Approximate values from a learned model for materials that may not exist (not first-principles results)

- TiGa on amorphous HfO2: ML-r2SCAN (remark: a learned potential made the glass; this method failed a lab check) effective gate work function φ<sub>m</sub>,eff 3.77 eV
- a-SiO<sub>2</sub>–Au<sub>3</sub>Lu interface: ML-r2SCAN (remark: a learned potential made the glass; this method failed a lab check) effective gate work function φ<sub>m</sub>,eff 4.09 eV
- a-Al<sub>2</sub>O<sub>3</sub>–Sn<sub>3</sub>Nb interface: ML-r2SCAN (remark: a learned potential made the glass; this method failed a lab check) effective gate work function φ<sub>m</sub>,eff 4.33 eV
- a-HfO<sub>2</sub>–Lu<sub>3</sub>Ca interface: ML-r2SCAN (remark: a learned potential made the glass; this method failed a lab check) effective gate work function φ<sub>m</sub>,eff 3.25 eV
- Ni3Cd on amorphous Al2O3: ML-r2SCAN (remark: a learned potential made the glass; this method failed a lab check) effective gate work function φ<sub>m</sub>,eff 4.09 eV
- FeMo on amorphous HfSiO4: ML-r2SCAN (remark: a learned potential made the glass; this method failed a lab check) effective gate work function φ<sub>m</sub>,eff 4.22 eV
- crystalline NiW on amorphous ZrO2 with 4.5 O/nm² between them: ML-r2SCAN (remark: a learned potential made the glass; this method failed a lab check) effective gate work function φ<sub>m</sub>,eff 4.38 eV
- a-HfO<sub>2</sub>–VZn interface, interfacial oxygen 4.5 nm⁻²: ML-r2SCAN (remark: a learned potential made the glass; this method failed a lab check) effective gate work function φ<sub>m</sub>,eff 4.24 eV
- a-HfO<sub>2</sub>–PbSn interface, interfacial oxygen 4.5 nm⁻²: ML-r2SCAN (remark: a learned potential made the glass; this method failed a lab check) effective gate work function φ<sub>m</sub>,eff 4.71 eV
- crystalline HfTl on amorphous HfO2 with 7 O/nm² between them: ML-r2SCAN (remark: a learned potential made the glass; this method failed a lab check) effective gate work function φ<sub>m</sub>,eff 3.88 eV
- a-Al<sub>2</sub>O<sub>3</sub>–Mg<sub>3</sub>Re interface: ML-r2SCAN (remark: a learned potential made the glass; this method failed a lab check) effective gate work function φ<sub>m</sub>,eff 3.35 eV
- crystalline Co3Zr on amorphous HfSiO4 with 2 O/nm² between them: ML-r2SCAN (remark: a learned potential made the glass; this method failed a lab check) effective gate work function φ<sub>m</sub>,eff 4.28 eV